Learned estimates of DFT results for possibly hypothetical materials.

Compound	Space group	System	Method	Remark	Result
Sc(101̄0)–1L α-In₂Se₃ (tetrahedral In down) interface	-	-	ML-r2SCAN+rVV10	-	unrelaxed work of separation W_sep 6.47 J m⁻²
GaSi₂C₂N	P3m1	-	ML-r2SCAN	-	estimated band-gap energy 2.16 eV
ordered NbAl₂Si₀.₅Ge₀.₅	I4₁/amd	-	ML-PBEsol	-	bulk modulus B 139 GPa
Ag₂GeSe₂S	Cmc2₁	Pt interstitial	an ML model of the study of a defect (r2SCAN+rVV10, against HSE06's band edges)	further charges may be stable	defect formation energy E_f (EF at midgap, most favorable chemical potentials) 1.75 eV
LiTiV2O6	P1	-	ML-r2SCAN	-	bulk modulus B 164 GPa
cubic TiNiSn(100) on hexagonal MoSe₂(0001)	-	-	ML-r2SCAN+rVV10	this method failed a lab check	ideal work of separation 0.97 J m⁻²
Mn₅V₅Pt₆Se₂	P31m	(112̄1) facet	ML-r2SCAN+D4	-	surface energy per unit area 1.61 J m⁻²
Fe(110)/rock salt-structured TiN(001)	-	-	ML-r2SCAN+rVV10	this method failed a lab check	ideal work of separation 2.73 J m⁻²